Surrogate-model predictions

| crystal | theory | remark | ideal work of separation [J/m2] |
|---|---|---|---|
| Sb(0001) in contact with rock salt-type TaN(001) | surrogate r²SCAN+rVV10 | this method has passed no lab check, and failed one on pairs that react | 1.2 |
| tetragonal BaSe₃(001) covered by orthorhombic Ca₂Ge(001) | surrogate r²SCAN+rVV10 | - | 1.9 |